Approximate values from a learned model for materials that may not exist (not calculations)

YCu5Al7 intermetallic (Imm2, #44)
functional: ML-DFT-r2SCAN
wavelength (dip in reflectance): 663 nm

zinc antimonide (Zn2Sb) (Fm-3m, #225)
functional: ML-DFT-r2SCAN
states at Fermi level: 0.359 per eV per atom

Al3Si2P3 (R3m, #160)
functional: ML-DFT-r2SCAN
largest clamped film e31f: 0.042 C/m²

Zr4C3Cl2 (P-3m1, #164), neutral vacant Cl site
functional: ML-DFT-r2SCAN
change of the net moment by a vacancy: 0.005 μB

calcium aluminum hafnium oxide (Ca2Al2Hf2O9) (Pbcn, #60), Li replacing Ca, in the growth that favours it most
functional: ML-r2SCAN with HSE06 band edges
remark: further charges may be stable
formation energy with Fermi level at valence band top (charge 0): 2.21 eV

Ir2Ni6Fe3Ta2Y6 (I4/mmm, #139)
functional: ML-DFT-r2SCAN
sunlight absorbed by an opaque piece: 43.2 %

lithium bismuth sulfide (LiBiS2) (P-1, #2)
functional: ML-DFT-r2SCAN
net moment: 0.000 μB per atom

Fe2Hf4Cs2SiI20 (P63mc, #186)
functional: ML-r2SCAN+rVV10
hole mass (along c): 7.3 m_e

Cd2(TeO3)Er2 (Pnma)
functional: ML-r2SCAN+U
hole mass (along c): 2.09 m_e

PaAl4Ag8 intermetallic (I4/mmm, #139)
functional: ML-DFT-r2SCAN
wavelength (dip in reflectance): 459 nm

Rh6W intermetallic (P4/nbm, #125)
functional: ML-DFT-r2SCAN
interband ε2 (1.5 eV): 53.3

strontium hafnium sulfide (SrHf4S8) (R-3m, #166)
functional: ML-DFT-r2SCAN
resistivity times mean free path along best axis: 20.2 ×10⁻¹⁶ Ω m²

nickel rhodium indium silicide (NiRh4In2Si) (P4/mmm, #123)
functional: ML-DFT-r2SCAN
spin polarisation at Fermi level: -44 %

Li2BaGeTe2Se2 (I-42m, #121)
functional: ML-r2SCAN+rVV10 shifted to the HSE06 gap
refractive index at 589 nm (along c): 2.68

SrPt9Au2 (I41/amd)
functional: ML-DFT-r2SCAN
estimated band gap with spin-orbit coupling: 0.00 eV

europium titanium oxide (Eu2Ti4O11) (C2/c, #15)
functional: ML-DFT-HSE06
density: 5.42 g/cm³